Rough figures, taken from calculations and perturbed at random.

With exchange and correlation described by approximate hybrid DFT (HSE06), the binding energy (positive if they attract) (between neutral defects) for Cl_Te-V_Cd in CdTe is about 1.5 eV.
System: S_O-V_Ga in beta-Ga2O3 (remark: S_O–v_Ga can rearrange into a lower defect; v_Ga can rearrange into a lower defect); functional: approximate hybrid DFT (HSE06); binding energy (positive if they attract) (between neutral defects): 3.9 eV.
According to approximate hybrid DFT (HSE06), the binding energy (positive if they attract) (between neutral defects) for P_N-P_N in GaN equals about 0.24 eV.
For the binding energy (positive if they attract) (between neutral defects) for Ge_C-H_i in diamond (C) (remark: Ge_C–H_i(0) is lower with its parts further apart), the approximate hybrid DFT (HSE06) value is -0.62 eV.
